Estimates, from a fitted model

# ML-estimated band gap [eV]; ML-estimated bulk modulus [GPa]
K2In2Ge0.3W0.7Te6 (Fdd2, orthorhombic) is 1.1 16
SrH2O2 is 6.2 32
K3Sm2VS7 is 1.6 32
BaMgGeSe4 is 2.5 30
LaLu3S6 is 2.2 78
Cu2Zn0.3Cd0.7SnS4 (I-4, tetragonal) is 1.4 67
Dy0.27VBi0.73O4 is 2.6 90
Bi1.2Sb0.8Se3 is 0.80 37
Ca2Al4CuSe5O8 is 2.6 62
CsYS2 is 3.9 46
Ca2ScCoO6 is 1.2 150
Al0.91Ga0.09N is 5.7 210
Eu2B5BrO8.9Se0.1 is 3.4 78
RhBr3 is 1.5 24
TiCd0.25Sr0.75O3 is 3.3 160
Rb0.8Cs0.2Ba2Nb3O10 is 3.3 90
NaSnAsSe4 is 1.7 20
ScCoO2 is 2.6 160
Sr0.3Ba0.016Ca0.3MoPb0.384O4 is 3.5 73
ReB0.6O1.4 is 1.3 230
NbSe4Ag3 is 2.0 23
K2BeSbHS4 is 2.8 19
Rb2.87Cs0.13IrO8 (I-42m, tetragonal) is 1.3 28
AuSnAsS4 (Pnnm, orthorhombic) is 1.7 23
Sn0.8Ge0.2S is 1.3 35
YHoS3 is 2.4 78
Na7In7P4S24 is 3.1 24
Li0.92Ag0.08DySe2 is 2.3 47
Na3TaO4 is 4.7 76
LaScTe3 (Pnma, orthorhombic) is 0.48 50
Cmcm CsPrHg0.7Sr0.3Se3 is 2.4 30
La0.99Er0.01Zn3As3 is 0.26 65